Estimates, from a fitted model

The room-temperature ML-estimated band gap of NaIn2SiAgSe6 comes to 2.5 eV.

The room-temperature ML-estimated band gap of Mg0.4Cd0.6Se comes to 2.5 eV.